# Learned estimates of DFT results for possibly hypothetical materials (not simulated directly)

Compound  Theory  Remark  Estimated band gap energy by the Tauc method [eV]
melt-quenched amorphous Hf-Nb-Zr-O (cation ratio Hf:Nb:Zr = 79:17:4)  ML-r²SCAN with HSE06's shift  a learned potential made the glass; this method failed a lab check  4.42